Surrogate-model predictions

Crystal & Functional & Remark & Work of separation [J m-2] \\
\hline
P6/mmm NbAu$_2$(10$\bar{1}$0)/Pm$\bar{3}$m Ba$_3$SnO(110) interface & estimated r2SCAN+rVV10 & - & 1.7 \\
Pm$\bar{3}$m YbIn(111)/P4$_2$/mnm MgF$_2$(101) interface & estimated r2SCAN+rVV10 & this method failed a lab check: work of separation & 0.8 \\
Fd$\bar{3}$m LiZn(100)/Pn$\bar{3}$m Ag$_2$O(100) interface & estimated r2SCAN+rVV10 & this method failed a lab check: work of separation & 3.2 \\
Ce(001) in contact with ZrN(001) & estimated r2SCAN+rVV10 & this method has passed no lab check, and failed one on pairs that react & 2.5 \\
Pnma TiSi(210)/P2$_1$/m Nb$_2$Se$_3$(10$\bar{1}$) interface & estimated r2SCAN+rVV10 & - & 1 \\
Pm$\bar{3}$m NbRh$_3$(100)/Fm$\bar{3}$m SnF$_3$(100) interface & estimated r2SCAN+rVV10 & this method failed a lab check: work of separation & 1.3 \\
P63/mmc Ru(0001) on P6/mmm NdGa2(0001) & estimated r2SCAN+rVV10 & - & 4 \\
Pm$\bar{3}$m YbPd(110)/Pbcn W$_2$C(010) interface & estimated r2SCAN+rVV10 & - & 3.1 \\
Pmn2$_1$ WTe$_2$(001)/I4/mmm In(110) interface & estimated r2SCAN+rVV10 & - & 0.5 \\
Fm$\bar{3}$m NbN(100)/Pa$\bar{3}$ PdSb$_2$(110) interface & estimated r2SCAN+rVV10 & - & 1.5 \\
P2$_1$/m MoTe$_2$(001)/I4$_1$/amd LuVO$_4$(100) interface & estimated r2SCAN+rVV10 & this method failed a lab check: work of separation & 0.4 \\
Pm$\bar{3}$n Mo$_3$Ge(111)/Pm$\bar{3}$m CoGa(110) interface & estimated r2SCAN+rVV10 & - & 3.7 \\